Formula, Space group, Case, Functional, Remark, (−1/0) CTL above the VBM [eV]
Ga3AlSb4, P-43m, Mg on Al's site, ML-HSE06, further charges may be stable, 0.02
CaCu2TiO4, P2/c, Rh on Ca's site, ML-HSE06, further charges may be stable, 1.91
BiOF, "P4/nmm, tetragonal", antisite oxygen on the fluorine sublattice, ML-DD-RSH-CAM, further charges may be stable, 1.53
ScBO₃, "R3̄c, rhombohedral", magnesium-for-scandium substitution, ML-r2SCAN with HSE06 band edges, further charges may be stable, 1.28
SrAgSeF, "P4/nmm, tetragonal", antisite selenium on the fluorine sublattice, ML-HSE06, further charges may be stable, 0.61
Sr₃BiN, "Pm3̄m, cubic", nickel-for-bismuth substitution, ML-HSE06, further charges may be stable, 0.53
Ga₂O₃, "R3̄c, rhombohedral", magnesium-for-gallium substitution, ML-HSE06, further charges may be stable, 0.64
CsP, "P2₁2₁2₁, orthorhombic", carbon-for-phosphorus substitution, ML-HSE06, further charges may be stable, 1.17
InNbO4, P2/c, Ti on Nb's site, ML-HSE06, further charges may be stable, 1.11
CaAg₂SiSe₄, "I222, orthorhombic", interstitial hydrogen, ML-HSE06, further charges may be stable, 0.00
GeIrSe, "P2₁, monoclinic", rhodium-for-selenium substitution, ML-r2SCAN with HSE06 band edges, further charges may be stable, 0.40
MgBeSn2As4, I-4, O on As's site, ML-r2SCAN+rVV10 with HSE06 band edges, further charges may be stable, 0.46
BaYAgTe₃, "Cmcm, orthorhombic", manganese-for-yttrium substitution, ML-HSE06, further charges may be stable, 0.00
BaClF, "P4/nmm, tetragonal", oxygen-for-fluorine substitution, ML-r2SCAN with HSE06 band edges, further charges may be stable, 2.69
Ca₂MgTeO₆, "Fm3̄m, cubic", antisite magnesium on the calcium sublattice, ML-DD-RSH-CAM, further charges may be stable, 5.86
Ag₂ZnGeS₄, "I4̄, tetragonal", dysprosium-for-germanium substitution, ML-r2SCAN with HSE06 band edges, further charges may be stable; 4f levels left out, 0.37